# Surrogate-model predictions

ML-r2SCAN+rVV10 run on Cu2C7O7S2 (Pnma), neutral V(O) center, O-rich conditions finished: formation energy E_f = 3.45 eV
ML-r2SCAN run on C34H28O16 (P-1), neutral V(O) center, O-rich conditions finished: formation energy E_f = 2.06 eV
ML-r2SCAN+rVV10 run on BaAgInTe3 (Cmcm), neutral V(Ag) center, Ag-rich conditions finished: formation energy E_f = 0.45 eV
ML-r2SCAN+rVV10 run on Bi2GeTe3 (P-3m1), neutral Te vacancy, Te-rich finished: formation energy E_f = 1.69 eV
ML-r2SCAN run on AuAg3Al4O12 (Im-3), neutral V(O) center, O-rich conditions finished: formation energy E_f = 2.34 eV
ML-r2SCAN+rVV10 run on Pb2OS (R-3m), neutral Pb vacancy, Pb-rich finished: formation energy E_f = 2.13 eV
ML-r2SCAN run on Sr6RhBi2 (P-62m), neutral V(Bi) center, Bi-rich conditions finished: formation energy E_f = 3.36 eV
ML-r2SCAN run on CuZn2InS4 (I-42m), neutral S vacancy, S-rich finished: formation energy E_f = 2.94 eV
ML-r2SCAN run on Bi3NbO7 (P-1), neutral V(Nb) center, Nb-rich conditions finished: formation energy E_f = 13.26 eV
ML-r2SCAN run on CoGeSbTe (R3m), neutral V(Ge) center, Ge-rich conditions finished: formation energy E_f = 1.03 eV
ML-r2SCAN run on InNp4N3 (P6_3/mmc), neutral V(N) center, N-rich conditions finished: formation energy E_f = 3.65 eV
ML-PBEsol run on Zr7P2N9 (Fm-3m), neutral V(N) center, N-rich conditions finished: formation energy E_f = 0.70 eV
ML-r2SCAN run on TlFe2Pd3O5 (I4_1/a), neutral V(O) center, O-rich conditions finished: formation energy E_f = 2.98 eV
ML-r2SCAN run on Fe2Ni8Si (P-4m2), neutral V(Fe) center, Fe-rich conditions finished: formation energy E_f = 1.79 eV
ML-r2SCAN run on Hf4C5 (I4/m), neutral V(C) center, C-rich conditions finished: formation energy E_f = -0.02 eV
ML-r2SCAN run on H2Y3S7 (P6_3), neutral V(S) center, S-rich conditions finished: formation energy E_f = -0.02 eV
ML-r2SCAN+rVV10 run on WS2 (P63/mmc), neutral W vacancy, W-rich finished: formation energy E_f = 6.81 eV
ML-r2SCAN+rVV10 run on GaSbS3 (Pnma), neutral V(S) center, S-rich conditions finished: formation energy E_f = 2.06 eV
ML-r2SCAN run on MgPdBr6 (P-6), neutral V(Br) center, Br-rich conditions finished: formation energy E_f = 0.95 eV
ML-r2SCAN run on FePdCuSi2 (I-4m2), neutral V(Pd) center, Pd-rich conditions finished: formation energy E_f = 1.39 eV
ML-r2SCAN run on Ca5GeBi3P (Amm2), neutral Ca vacancy, Ca-rich finished: formation energy E_f = 3.26 eV
ML-r2SCAN run on ZrV2Hf4 (I4/mmm), neutral Vac(V) center, V-rich conditions finished: formation energy E_f = 1.82 eV
ML-r2SCAN run on SrZnGe (Pnma), neutral V(Zn) center, Zn-rich conditions finished: formation energy E_f = 0.85 eV
ML-r2SCAN+rVV10 run on KSnTeSe2 (P-1), neutral V(Se) center, Se-rich conditions finished: formation energy E_f = 1.01 eV
ML-r2SCAN run on CHCuN7 (P2_12_12_1), neutral V(N) center, N-rich conditions finished: formation energy E_f = -0.07 eV
ML-r2SCAN run on CaPd3Sb2 (C2/m), neutral V(Ca) center, Ca-rich conditions finished: formation energy E_f = 3.25 eV
ML-r2SCAN run on Cr2ReO6 (P4_2/mnm), neutral V(O) center, O-rich conditions finished: formation energy E_f = 4.93 eV
ML-r2SCAN+rVV10 run on K2CaMgSb2 (P-4m2), neutral Sb vacancy, Sb-rich finished: formation energy E_f = 3.82 eV
ML-r2SCAN run on dysprosium oxide (R-3c), neutral V(O) center, O-rich conditions finished: formation energy E_f = 7.15 eV
ML-r2SCAN run on Sr2Ga6Si2Au11 (Fm-3m), neutral Ga vacancy, Ga-rich finished: formation energy E_f = 0.68 eV
ML-r2SCAN run on Ru2FeO6 (P4_2/mnm), neutral V(O) center, O-rich conditions finished: formation energy E_f = 3.21 eV
ML-r2SCAN+U run on Sr3SiO4S (Pnma), neutral V(O) center, O-rich conditions finished: formation energy E_f = 6.29 eV